Within ML-r2SCAN+rVV10 with HSE06 band edges, In(101) in contact with β-gallia-structured Ga$_{2}$O$_{3}$(010) is found to have an electron injection barrier of 0.99 eV.